Estimated by a model fitted to DFT

Within estimated r2SCAN+rVV10, defect chalcopyrite ZnIn2Se4(001) on top of tetragonal AlGaAs2(001) [zincblende (100)] is found to have an ideal work of separation of 1.67 J m-2.
cubic GaP(100) on top of orthorhombic BaI2(100) was studied in estimated r2SCAN+rVV10, where its ideal work of separation equals 0.76 J m-2.
NaCl-type GdSb(100) on top of tetragonal ZrSiS(001) was studied in estimated r2SCAN+rVV10, where its ideal work of separation equals 1.19 J m-2.
Within estimated r2SCAN+rVV10, rhombohedral Ni3Se2(10-11) on top of tetragonal Nb4N5(100) is found to have an ideal work of separation of 1.51 J m-2.
P63/mcm Ti5Si3(10-10) on F-43m YNiSb(110) was studied in estimated r2SCAN+rVV10 (remark: this method failed a lab check: work of separation), where its ideal work of separation equals 2.9 J m-2.
rhombohedral MoB2(01-12) on top of 1T-PtTe2(0001) was studied in estimated r2SCAN+rVV10, where its ideal work of separation equals 1.53 J m-2.
Within estimated r2SCAN+rVV10, Pm-3m LaMg(100) on F-43m BP(100) (remark: this method failed a lab check: work of separation) is found to have an ideal work of separation of 3.15 J m-2.
hexagonal YSi2(10-10) on top of Cu3Au-type NbIr3(100) was studied in estimated r2SCAN+rVV10, where its ideal work of separation equals 6.34 J m-2.
Fm-3m PbSe(111) on Fm-3m Cs2PtCl6(111) was studied in estimated r2SCAN+rVV10, where its ideal work of separation equals 0.25 J m-2.
rhombohedral Ni3Se2(10-11) on top of AlB2-type ThNi2(10-11) was studied in estimated r2SCAN+rVV10, where its ideal work of separation equals 2.04 J m-2.
Within estimated r2SCAN+rVV10, Pm-3n Nb3Ge(110) on F-43m CuCl(110) (remark: this method failed a lab check: work of separation) is found to have an ideal work of separation of 2.55 J m-2.
tetragonal Zr9S2(001) on top of tetragonal BaS3(001) was studied in estimated r2SCAN+rVV10 (remark: this method failed a lab check: work of separation), where its ideal work of separation equals 3.7 J m-2.